Please note that all values here are machine-learned estimates of the indicated method's results, not actual calculations or measurements. Some random noise has been added.

Density functional theory with ML-hybrid DFT (HSE06) puts the E$_{b}$ (neutral pair from neutral constituents, energy released on pairing) for the S$_\text{Si}$-V$_\text{Ge}$ associate in zinc-blende Si$_{0.5}$Ge$_{0.5}$ (alloy in an ordered configuration) at about 2.7 eV.
Entry for a vacancy with one As and three N on neighbouring lattice sites in diamond cubic Si (Fd-3m) (remark: all defects neutral): ML-hybrid DFT (HSE06) overall binding energy = 9.58 eV.
What does ML-hybrid DFT (HSE06) give for the incremental interstitial binding energy of a monovacancy with four In substituted in its first shell in diamond-cubic Ge with one Pd atom in an interstitial position attached (remark: all defects neutral)? about 1.50 eV.
[ML-hybrid DFT (HSE06)] The overall binding energy for the Be2SeV complex in diamond-cubic Ge (remark: all defects neutral) is 3.52 eV.
We consider the complex formed by a lattice vacancy and a vanadium interstitial in α-Ge, for which the ML-hybrid DFT (HSE06) binding energy (positive if they attract) (between neutral defects) is about 2.8 eV.
Within the ML-hybrid DFT (HSE06) approximation, the total binding energy (fully separated minus clustered, neutral charge states throughout) for the CMg3V complex in diamond cubic silicon takes the value 4.57 eV.
For a pair made of zirconium substituting for silicon and chromium in an interstitial position in zinc-blende Si$_{0.5}$Ge$_{0.5}$ (atomically ordered alloy), the ML-hybrid DFT (HSE06) complex binding energy (> 0 is attractive) for neutral defects is 1.07 eV.
We consider an iron–palladium defect pair ($\mathrm{Fe_{i}}$–$\mathrm{Pd_{Ge}}$) in diamond-cubic Ge, for which the ML-hybrid DFT (HSE06) binding energy (> 0 is attractive) for neutral pair from neutral constituents is 1.64 eV.
Question: For a complex of a Sb-for-Ge substitution and a Zn-for-Ge substitution in zinc-blende SiGe (No. 216, ordered alloy structure), what is the binding energy (positive if they attract) (between neutral defects) in ML-hybrid DFT (HSE06)? Answer: 1.2 eV.
Modelling the vacancy–chromium complex (V_Ge–Cr_i) in zinc-blende SiGe (F-43m, compositionally ordered alloy) with ML-hybrid DFT (HSE06), one finds that the binding energy of the complex (energy cost of separating the pair) for neutral pair from neutral constituents is about 2.29 eV.
The complex binding energy (neutral pair from neutral constituents, positive = bound) for the Br-Br pair (Br_Si–Br_Si) in Si, according to ML-hybrid DFT (HSE06), is 2.87 eV.
Checked the ML-hybrid DFT (HSE06) binding energy (positive if they attract) (between neutral defects) for Na_Si-Au_Si in zinc-blende Si0.5Ge0.5 (an ordered alloy) and got about 0.5 eV.
When F(Si)-S(i) in diamond cubic Si (Fd-3m, no. 227) is treated with ML-hybrid DFT (HSE06), the pair binding energy for neutral defects (> 0 is attractive) is 3.5 eV.
Turning to the Ru interstitial attached to the dopant-decorated vacancy BiV in silicon (remark: all defects neutral), the ML-hybrid DFT (HSE06) interstitial-to-cluster binding energy amounts to 3.16 eV.
According to ML-hybrid DFT (HSE06), the binding energy Eb (positive means attraction) for neutral defects for the (Fe_Ge + Ti_i) complex in germanium equals 2.31 eV.
Note that the ML-hybrid DFT (HSE06) interstitial trapping energy for a single Mn interstitial bound to a cluster of four Bi substituted next to a vacancy in Si (remark: all defects neutral) is about 0.9 eV.
